| formula | symmetry | theory | remark | result |
|---|---|---|---|---|
| cubic CdTe(110)/rhombohedral BiAlO3(11-20) heterojunction | - | ML-r²SCAN+rVV10 with HSE06 band edges | - | valence offset (film less substrate) 1.95 eV |
| largely disordered Sc on amorphous Al2O3 | - | ML-r2SCAN | a learned potential made the glass | unrelaxed work of separation 4.78 J/m² |
| orthorhombic CrMnSr2P2O10 | Pbam, No. 55 | ML-r2SCAN | - | shear modulus 52 GPa |
| amorphous Zn36Te34S16Sb14 | - | ML-r²SCAN+rVV10 | a learned potential made the glass | Young's modulus 33.1 GPa |